Estimated by a model fitted to DFT

Calculations on interstitial Be and a single Br atom replacing N on neighbouring sites in w-AlN with ML-predicted HSE06 yield a binding energy at E_F = mid-gap of -1.51 eV.
With ML-HSE06 hybrid DFT, we obtain for Sn on Si's site next to interstitial vanadium (V, which isn't a vacancy) in 4H-SiC in P63mc a binding energy (positive if they attract) (Sn_Si(0) + vanadium_i(+3) → Sn_Si–vanadium_i(+3)) of 0.13 eV.
With ML-DFT (r2SCAN), we obtain for vanadium migration by the interstitial mechanism in GaAs in F-43m (zinc-blende, charge +1) a migration barrier of 0.95 eV.
With surrogate HSE06, we obtain for Re at a site normally held by In paired with the N-on-O substitution at nearest-neighbour distance in bixbyite In2O3 a binding energy for N_O(0) + Re_In(+3) → N_O–Re_In(+3) of 1.97 eV.
Calculations on the Sc_Si–V_Si complex in charge state 0 in Si (diamond-cubic) with ML-r2SCAN yield a migration barrier of 2.27 eV.
Calculations on Ge on the Si sublattice with substitutional Y on the Si site as its nearest neighbour in alpha-quartz SiO2 in P3221 with surrogate HSE06 (remark: shallow levels aren't counted) yield a ε(0/-1) − E_V of 2.09 eV.
Calculations on vacancy-mediated Ni_Al (V_Al partner), q = -2 in α-Al2O3 with ML-predicted HSE06 yield a migration enthalpy of 2.48 eV.
With ML-predicted HSE06, we obtain for O on the N site next to interstitial Li in wurtzite GaN a binding energy (Fermi level at mid-gap) of -0.55 eV.
Calculations on Al on the Hf sublattice immediately neighbouring an empty Hf lattice site in monoclinic HfO2 with ML-estimated HSE06 yield a binding energy, neutral complex from neutral partners of 1.17 eV.
Calculations on a nearest-neighbor pair of a cobalt interstitial and tellurium at a germanium site in germanium with ML-HSE06 yield an association energy for Te_Ge(+2) + Co_i(+1) → Te_Ge–Co_i(+3) of -0.67 eV.
With ML-predicted HSE06, we obtain for the B_C-Te_C complex in diamond (remark: shallow levels aren't counted) a position of the +1/0 level above the VBM of 4.09 eV.
Calculations on Na on Hf's site next to interstitial O in Hf0.5Zr0.5O2 in hafnia's polar orthorhombic form, with Hf and Zr in alternate (001) planes with ML-predicted HSE06 (remark: shallow levels aren't counted) yield a (+1/0) level measured from the valence band maximum of 1.11 eV.
Calculations on interstitial B in the -1 charge state in GeO2 in P3121 (α-quartz) with surrogate HSE06 yield a migration energy of 2.16 eV.
With ML-HSE06, we obtain for a single Mn interstitial and Br at a site normally held by O side by side in rutile SnO2 a fixed-charge binding energy for Br_O(+1) + Mn_i(+3) → Br_O–Mn_i(+4) of -1.06 eV.
Calculations on the Ag_Sc-Be_Sc pair in cubic Sc2O3 in Ia-3 with ML-estimated HSE06 yield an energy lowering upon pairing, Ag_Sc(-1) + Be_Sc(-1) → Ag_Sc–Be_Sc(-2) of 0.35 eV.
Calculations on the interstitial Ta atom with charge +5 in Cu2O in Pn-3m (cuprite) with surrogate r2SCAN yield a kinetic barrier to long-range diffusion of 1.27 eV.
With ML-predicted HSE06, we obtain for Ca on In's site next to F on O's site in InGaZnO4 in P2/m (an ordered alloy) a reaction energy gain for Ca_In(-1) + F_O(+1) → Ca_In–F_O(0) of 0.64 eV.
Calculations on an Al atom occupying a Zn site next to a Cu atom at an interstitial site in zinc-blende ZnS in F-43m with ML-predicted HSE06 yield a binding energy for E_F pinned at the conduction band's bottom of 0.83 eV.
Calculations on a nearest-neighbor pair of an extra, interstitial C atom and N at an O site in ceria (CeO2) in Fm-3m with ML-HSE06 yield a binding energy (positive if they attract) (N_O(-1) + C_i(+2) → N_O–C_i(+1)) of 1.85 eV.
With ML-estimated HSE06, we obtain for Co interstitial in charge state 0 in β-Ga2O3 a migration barrier of 0.06 eV.
With surrogate HSE06, we obtain for interstitial O beside a S atom occupying a Ge site in SiGe, ordered as zinc blende (the real alloy is random) a binding energy (positive if they attract) (between neutral defects) of 0.71 eV.
Calculations on Br interstitial with charge -1 in SnO in P4/nmm (tetragonal) with estimated r2SCAN yield an activation energy for migration of 0.26 eV.
Calculations on mobile interstitial N with charge +1 in SrTiO3 (tetragonal) with surrogate HSE06 yield a diffusion barrier of 1.35 eV.
Calculations on migration of interstitial cobalt in TiO2 in I41/amd (anatase, charge +2) with estimated HSE06 yield a migration enthalpy of 0.85 eV.